Estimates, from a fitted model

For each compound: ML-estimated elastic constant C12 [GPa]; ML-estimated modulus of compression [GPa]
Pt$_{0.976}$Fe$_{0.244}$Te$_{2}$: 51 61
Fe$_{0.93}$Ni$_{0.07}$: 132 150
CaCuO$_{6}$Ti$_{2}$: 108 160
V$_{0.9}$Cr$_{0.1}$: 124 170
CuN (F-43m, No. 216): 85 100
Ti$_{0.92}$Ga$_{0.08}$: 78 110
Al$_{2}$CoS$_{4}$: 51 67
GaLuO$_{3}$: 123 190
F$_{2}$: 3.57 4.0
Zn1.2Fe1.8O4: 145 180
Mn3Co: 86 120
RbCl$_{0.84}$Br$_{0.16}$: 6.7 16
Cs2NaBiBr6: 10.6 17
Co$_{2}$Ge$_{3}$Sr$_{4}$: 14.4 44
NaSrF3: 27.9 55
Ge2Zn: 44.3 65
CdNb$_{2}$O$_{13}$Tc$_{2}$: 46.4 48
K$_{0.5}$Na$_{0.5}$Y$_{3}$F$_{10}$: 54 80
Mn$_{2.25}$Co$_{0.18}$Fe$_{0.47}$Ca$_{0.12}$Al$_{1.98}$Si$_{3}$O$_{12}$: 110 180
Pb$_{0.2}$K$_{0.8}$O$_{1.968}$: 25.2 31
ClISr: 17.6 31
MnSe$_{2}$Si: 33.9 37
KNb3I16: 6.8 11
FeIn: 70 80
LaAg$_{0.97}$Cu$_{0.03}$: 43.5 49
Cl$_{6}$F$_{14}$IrN$_{2}$Sc$_{2}$: 8.6 12